Sc3Hf2Al3 (Immm)
functional: ML-r2SCAN
plasma frequency: 2.87 eV

KNb8O14 (#55)
functional: ML-r2SCAN
plasma frequency: 1.16 eV

La9MgIn2 (#123)
functional: ML-r2SCAN
plasma frequency: 2.87 eV

YHf3ScFe10 (I4mm)
functional: ML-r2SCAN
plasma frequency: 2.96 eV

La3GdAl6Si6Ni8 (#123)
functional: ML-r2SCAN
plasma frequency: 3.55 eV

V2ScPt8 (#12)
functional: ML-r2SCAN
plasma frequency: 2.46 eV

Al4As8Ru3 (#147)
functional: ML-r2SCAN
plasma frequency: 2.07 eV

Ca2LaGa (#11)
functional: ML-r2SCAN
plasma frequency: 1.25 eV

Mg2Cu4Al3 (#64)
functional: ML-r2SCAN
plasma frequency: 5.60 eV

Sc5N4 (R-3m)
functional: ML-r2SCAN
plasma frequency: 2.92 eV

InSb4Te7 (#164)
functional: ML-r2SCAN+rVV10
plasma frequency: 1.45 eV

HfTiPtN (Cmcm)
functional: ML-r2SCAN
plasma frequency: 3.72 eV

Ca2PdAl3 (#105)
functional: ML-r2SCAN
plasma frequency: 4.00 eV

InGa (#12)
functional: ML-r2SCAN
plasma frequency: 8.92 eV

Zr2Ti3N4 (#164)
functional: ML-r2SCAN
plasma frequency: 3.65 eV

LaAu2Al2 (#139)
functional: ML-r2SCAN
plasma frequency: 5.39 eV

Ti3Co2Sn (#164)
functional: ML-r2SCAN
plasma frequency: 2.04 eV

MoIr2Si3 (Pmc21)
functional: ML-r2SCAN
plasma frequency: 3.39 eV

BaTe7O9 (#123)
functional: ML-r2SCAN
plasma energy in r2SCAN: 2.73 eV

Ta2OsAu (#225)
functional: ML-r2SCAN, from the Fermi surface
mean plasma frequency: 6.04 eV

YCo2Ge2 (#129)
functional: ML-r2SCAN
plasma frequency: 3.10 eV

Ba2Zn4In3Al (#115)
functional: ML-r2SCAN
plasma frequency: 4.99 eV

CuGe8P6Au (P42/mcm)
functional: ML-r2SCAN+rVV10
plasma frequency: 3.34 eV

FeCo5Pd6 (#65)
functional: ML-r2SCAN
plasma frequency: 6.04 eV